A fitted model's guesses for materials that may not exist (not simulated directly).

When a (101)-oriented surface of Ir₄O₃Se [P2/c] is calculated with ML-r2SCAN+rVV10, the workfunction is 5.22 eV.

We ran ML-r2SCAN on a (101̄4)-oriented surface of La₂PbP [R3̄m] and found that its workfunction is 3.37 eV.

We ran ML-r2SCAN+rVV10 on the (112) surface of RbCa3Ti5N6 [I-4m2] and found that its workfunction is 2.71 eV.

When the (100) surface of Ti4OsAs [P4/mcc] is calculated with ML-r2SCAN, the workfunction is 3.85 eV.

When a (131)-oriented surface of CrPd₆Zn₅ [Cmmm] is calculated with ML-r2SCAN, the workfunction is 4.63 eV.

When the (001) surface of Hf5CrRu4 [Pmma] is calculated with ML-r2SCAN, the workfunction is 4.16 eV.

We ran ML-PBEsol on a (0001)-oriented surface of Lu₇Y₈C₁₆ [R3̄m] and found that its workfunction is 3.51 eV.

When the (11-23) surface of Hf2NiGe3 [R-3m] is calculated with ML-r2SCAN, the workfunction is 4.35 eV.